Properties predicted by machine learning (not calculations):

crystal, space group, system, functional, remark, result
orthorhombic CaAl2HfO6, "Pbcn, #60", "(010) surface plane, from the bulk band edges", ML-HSE06, -, valence band maximum below the vacuum level 7.91 eV
monoclinic U2TlNiSe7O4, "P2/m, #10", -, ML-r²SCAN+rVV10, -, bulk modulus B 35.8 GPa
Sn2P2Se6, Pc, -, ML-r²SCAN+rVV10, -, m_h 1.00 m₀
"amorphous B-Al-Y-O-N (cation ratio B:Al:Y = 58:37:5, N/(N+O) = 0.3)", -, -, ML-r²SCAN with HSE06's shift, a learned potential made the glass; this method failed a lab check, predicted optical gap E_opt from Tauc extrapolation 5.18 eV
orthorhombic BaSc2Te4, "Pnma, #62", -, ML-r²SCAN+rVV10, -, predicted VBM–CBM gap 0.68 eV
monoclinic TiVS2O7, "P21/c, #14", "(010) surface plane, from the bulk band edges", ML-HSE06, -, valence band maximum below the vacuum level 5.55 eV
"amorphous Al-Hf-O-N (cation ratio Al:Hf = 71:29, N/(N+O) = 0.13)", -, -, ML-r²SCAN with HSE06's shift, a learned potential made the glass; this method failed a lab check, predicted optical gap E_opt from Tauc extrapolation 4.83 eV
triclinic Y8Sc7CrO24, "P-1, #2", -, ML-r²SCANh, -, formation enthalpy -3.82 eV per atom
orthorhombic Li2UO2(BO3), "Cmcm, #63", "(100) surface plane, from the bulk band edges", ML-r²SCAN+U, -, valence band maximum below the vacuum level 4.42 eV
hexagonal Ti2Ge, "P-62m, #189", "neutral vacancy on the Ge sublattice, Ge-rich chemical potentials", ML-r2SCAN, -, energy of formation 3.94 eV
cubic Mn3B, "Pm-3n, #223", (111) surface plane, "ML-BEEF-vdW, on RPBE's structures", -, E_ads(N) from BEEF-vdW -1.42 eV
CuTe/InAs(110), -, -, ML-r²SCAN with HSE06 band edges, this method failed a lab check, E_c − E_F at the interface -0.37 eV
rhombohedral Sb, "R-3m, #166", dilute solid solution of zinc, ML-r²SCAN+rVV10, -, impurity solution energy relative to its pure element 0.57 eV
amorphous AlSiScTaOx (Al:Si:Sc:Ta = 70:12:11:7), -, -, ML-r2SCAN, a learned potential made the glass, formation energy per atom -3.15 eV per atom
Si0.15625Ge0.84375/Si0.78125Ge0.21875 on Ge(001), -, -, ML-HSE06 + SOC, this method failed a lab check, ΔE_c (Si0.78125Ge0.21875 relative to Si0.15625Ge0.84375) -0.62 eV
AgMg(110)–ZnF2(100) interface, -, -, ML-r²SCAN+rVV10 with HSE06 band edges, -, E_c − E_F at the interface 0.68 eV
rhombohedral Nb6Tc7Ga, "R-3, #148", (07-72) surface plane, ML-r2SCAN, -, vacuum work function 4.08 eV
orthorhombic MgZnAl6, "Amm2, #38", -, ML-r2SCAN, -, shear modulus μ 34.0 GPa
orthorhombic Ga2CoNiOs2, "Ama2, #40", "neutral vacancy on the Co sublattice, Co-rich chemical potentials", ML-r2SCAN, -, energy of formation 0.69 eV
monoclinic Ba2(AsO4)F, "C2/m, #12", -, ML-r²SCAN+rVV10, -, predicted VBM–CBM gap 5.09 eV
NaErS2(0001) [R-3m]/AlGaN2(010) [Pmc21] [wurtzite (10-10)], -, -, ML-r²SCAN+rVV10, this method failed a lab check, ideal work of separation 0.55 J/m²
rhombohedral ScTi5N5, "R3m, #160", -, ML-r2SCAN, -, shear modulus μ 163 GPa
amorphous Si92Ti8 oxide, -, -, ML-r2SCAN, a learned potential made the glass, formation energy per atom -2.93 eV per atom
"amorphous As–Se–S (25 at.% As, 48 at.% Se and 27 at.% S)", -, -, ML-r²SCAN+rVV10, a learned potential made the glass, modulus of elasticity 12.7 GPa